Surrogate-model predictions

At the ML-estimated r2SCAN+rVV10 level, CdSnAs2(110) covered by LaYO3(001) shows a work of separation of 1.27 J/m².
At the ML-estimated r2SCAN+rVV10 level, NiAl(110) on Ga2O3(0001) (corundum structure) (remark: this method failed a lab check: a work of adhesion's change between two substrates) shows a work of separation of 1.44 J/m².
At the ML-estimated r2SCAN+rVV10 level, NdRhO3(011) covered by CoAl2O4(111) shows a work of separation of 2.67 J/m².
According to ML-estimated r2SCAN+rVV10, LiH(100) covered by PtO2(110) has a work of separation of 2.19 J/m².
According to ML-estimated r2SCAN+rVV10, I-42m NiSi3P4(100) on C2/c BiVO4(010) has a work of separation of 0.96 J/m².
At the ML-estimated r2SCAN+rVV10 level, trigonal La2O3(0001) covered by MgGeAs2(110) shows a work of separation of 0.76 J/m².
According to ML-estimated r2SCAN+rVV10, Ag2BaSnSe4(001) covered by Ta(100) (remark: this method failed a lab check: work of separation) has a work of separation of 2.58 J/m².
At the ML-estimated r2SCAN+rVV10 level, the Pt(111)/SiO2(110) (rutile type) interface (remark: this method failed a lab check: a work of adhesion's change between two substrates) shows a work of separation of 0.73 J/m².
At the ML-estimated r2SCAN+rVV10 level, Fm-3m ZrC(100) on I4/mcm Co2B(110) shows a work of separation of 4.28 J/m².
According to ML-estimated r2SCAN+rVV10, Im-3m Fe(110) on Fm-3m Rb2PbCl6(111) (remark: this method failed a lab check: work of separation) has a work of separation of 1.9 J/m².
According to ML-estimated r2SCAN+rVV10, CsS(101) covered by Sr(10-10) (remark: this method failed a lab check: work of separation) has a work of separation of 1.8 J/m².
At the ML-estimated r2SCAN+rVV10 level, LaP(100) covered by CsS(011) shows a work of separation of 0.26 J/m².
At the ML-estimated r2SCAN+rVV10 level, Fm-3m HfC(100) on R-3m MgCN2(01-12) (remark: this method failed a lab check: work of separation) shows a work of separation of 1.21 J/m².
According to ML-estimated r2SCAN+rVV10, WC(10-11) covered by CoGe2(201) has a work of separation of 3.59 J/m².
According to ML-estimated r2SCAN+rVV10, Ca3Ti2O7(100) covered by YbIn(110) (remark: this method failed a lab check: work of separation) has a work of separation of 1.06 J/m².
At the ML-estimated r2SCAN+rVV10 level, InGaO3(0001) covered by ScPt3(111) (remark: this method failed a lab check: work of separation) shows a work of separation of 1.99 J/m².